Surrogate-model predictions

{"compound": "SiC", "space_group": "F-43m", "system": "N migration by the interstitial mechanism, 3C, charge -2", "method": "ML-DFT-r2SCAN", "migration barrier [eV]": 2.12}
{"compound": "GaP", "space_group": "F-43m", "system": "Pd migration by the interstitial mechanism, zinc-blende, charge +1", "method": "surrogate DFT-HSE06", "migration barrier [eV]": 0.39}
{"compound": "diamond-cubic Ge", "system": "Mn_i diffusion, 2+ charge state", "method": "estimated DFT-r2SCAN", "migration barrier [eV]": 0.44}
{"compound": "rutile TiO2", "system": "Al_i diffusion, 1+ charge state", "method": "ML-estimated DFT-HSE06", "migration barrier [eV]": 1.2}